Wherever a method is named below, the value is a machine-learned estimate of what it would give, not a calculation or measurement. Some random noise has been added.

The complex binding energy (sum of the two neutral formation energies minus that of the neutral pair) that surrogate HSE06 assigns to the 1NN complex of the Al interstitial with the Nb_Ge substitutional defect in SiGe, ordered as zinc blende (the real alloy is random) is 3.08 eV.
The surrogate HSE06 data give the neutral-interstitial binding energy for the S2V cluster in Ge (Fd-3m) after capturing one Cu atom in an interstitial position as about 2.7 eV.
Here the defect-pair binding energy (all species neutral, positive for attraction) for the 1NN complex of the Ta interstitial with the Nb_i defect in Si is given by surrogate HSE06 as 1.0 eV.
[surrogate HSE06] The neutral binding energy (referenced to the two isolated neutral defects, positive if pairing is favoured) for the first-neighbour pair formed by the Pd_i defect and interstitial Na in silicon is about 0.9 eV.
